Output of a DFT surrogate for real and hypothetical materials (not simulated directly).

compound	space group	system	method	remark	ionization energy [eV]
As3 Ca3 Si1 (10-11) surface	R-3	from the bulk band edges	ML-r2SCAN meta-GGA	-	3.53
Ag2 Hg1 S4 Sn1 (102) surface	I-42m	from the bulk band edges	ML-r2SCAN meta-GGA	-	5.82
As4 Ca3 Cd2 Cu2 (01-13) surface	P-3m1	from the bulk band edges	ML-r2SCAN meta-GGA	-	3.31
Nb1 O4 Pr1 (001) surface	C2/m	from the bulk band edges	ML-r2SCAN meta-GGA	4f levels left out	6.94
ordered LiAlSi<sub>5.5</sub>Ge<sub>2.5</sub> (1-10) surface	P-1	from the bulk band edges	ML-HSE06 hybrid DFT	-	4.65
Si1 Sr2 (331) surface	Fm-3m	from the bulk band edges	ML-HSE06 hybrid DFT	-	3.06
ordered Cd<sub>0.5</sub>Mg<sub>0.5</sub>SrSiO<sub>4</sub> (11-20) surface	P-3m1	from the bulk band edges	ML-r2SCAN meta-GGA	-	6.72
ordered Ba<sub>0.6</sub>Sr<sub>0.4</sub>Mg<sub>0.4</sub>Zn<sub>0.6</sub>F<sub>4</sub> (010) surface	P1	from the bulk band edges	ML-HSE06 hybrid DFT	-	8.96
Al1 P1 S3 Se1 (1-10) surface	P1	from the bulk band edges	ML-HSE06 hybrid DFT	-	7.07
scheelite LaNbO<sub>4</sub> (001) surface	-	from the bulk band edges	ML-r2SCAN meta-GGA	-	7.37
Be3P4	C2221	(010) surface, from the bulk band edges	ML-HSE06 hybrid DFT	-	5.59
ZnSb2S2O4F12	P-1	(1-22) surface, from the bulk band edges	ML-r2SCAN+U+rVV10	-	9.26
Zn8ScIn8Al7O32	Fmm2	(100) surface, from the bulk band edges	ML-r2SCAN meta-GGA	-	6.49
Ga2 O3 (001) surface	C2/m	from the bulk band edges	ML-r2SCAN meta-GGA	-	8.65
Sr6GaAs2PO6	P63/mmc	(10-10) surface, from the bulk band edges	ML-HSE06 hybrid DFT	-	3.30
H1 Rb1 S1 (130) surface	Cmc2<sub>1</sub>	from the bulk band edges	ML-r2SCAN meta-GGA	-	4.45
Mg14NiAlO16	Pmmm	(111) surface, from the bulk band edges	ML-r2SCAN+U	-	2.94
Co1 Rh1 Sb2 Ti2 (10-1) surface	Pm	from the bulk band edges	ML-r2SCAN+rVV10	-	4.43
Ag1 Mg2 P3 Sb1 Si1 (0001) surface	R3	from the bulk band edges	ML-HSE06 hybrid DFT	-	4.76
ordered BaSn<sub>0.5</sub>Ge<sub>0.5</sub>Te<sub>2</sub> (001) surface	P2/m	from the bulk band edges	ML-HSE06 hybrid DFT	-	4.16
Mg1 O12 Si4 Ti2 (11-1) surface	P1	from the bulk band edges	ML-HSE06 hybrid DFT	-	5.80
As1 Li1 O4 Sr1 (101) surface	P2<sub>1</sub>/m	from the bulk band edges	ML-r2SCAN meta-GGA	-	6.16
ScAsO4	I41/amd	(101) surface, from the bulk band edges	ML-r2SCAN meta-GGA	-	6.94
Ag3 Ge3 P6 Si2 (100) surface	I-43m	from the bulk band edges	ML-r2SCAN meta-GGA	-	4.84